Values estimated by a neural network for materials that may not exist (not simulated directly).

Q: What does ML-r2SCAN+rVV10 give for triclinic C12H20CuN12Li2O18 in P-1?
A: The conduction-band density-of-states effective mass is 14.4 m₀.

Q: What does ML-r2SCAN+U give for rhombohedral BaRaFeB2O6 in R3?
A: The conduction-band density-of-states effective mass is 1.87 m₀.

Q: What does ML-r2SCAN+U+rVV10 give for triclinic CsK7Fe5I8Br12 in P1?
A: The conduction-band density-of-states effective mass is 11.9 m₀.

Q: What does ML-r2SCAN meta-GGA give for tetragonal Mg2ScTaN4 in I-42m?
A: The conduction-band density-of-states effective mass is 0.82 m₀.

Q: What does ML-r2SCAN+U give for orthorhombic Ba4Mn3O7(BO3) in Amm2?
A: The conduction-band density-of-states effective mass is 1.15 m₀.

Task: estimate the ML-r2SCAN meta-GGA result for tetragonal K3Cr(O2)4 in I-42m.
Answer: conduction-band density-of-states effective mass 11.0 m₀

Q: What does ML-r2SCAN+rVV10 give for monoclinic Nb3TeBr7 in Cm?
A: The conduction-band density-of-states effective mass is 4.8 m₀.

Task: estimate the ML-r2SCAN meta-GGA result for tetragonal Mg2LaTaN4 in I-42m.
Answer: conduction-band density-of-states effective mass 0.88 m₀

Task: estimate the ML-r2SCAN meta-GGA result for triclinic Ge3(AsO4)F3 in P1.
Answer: conduction-band density-of-states effective mass 3.1 m₀

Task: estimate the ML-r2SCAN meta-GGA result for cubic ordered Sr0.25Ca0.75Te in Pm-3m.
Answer: conduction-band density-of-states effective mass 0.78 m₀

Q: What does ML-r2SCAN meta-GGA give for trigonal Mg2LaIrH8 in P-3?
A: The conduction-band density-of-states effective mass is 2.15 m₀.

Task: estimate the ML-r2SCAN+U+rVV10 result for cubic Cs2TlCrI6 in Fm-3m.
Answer: conduction-band density-of-states effective mass 4.1 m₀